- Al [I4/mmm, tetragonal], dilute solid solution of vanadium: ML-r²SCAN solution energy relative to the elemental solute -0.65 eV
- NaPSe(110) [I-4, tetragonal]: ML-r2SCAN+rVV10 IP 4.63 eV
- Sr3La4Sc8Al15 [Cmmm]: ML-r²SCAN compression modulus 59 GPa
- Y2O3(110)–Os(0001) interface: ML-r2SCAN+rVV10 with HSE06 band edges n-type Schottky barrier height 2.54 eV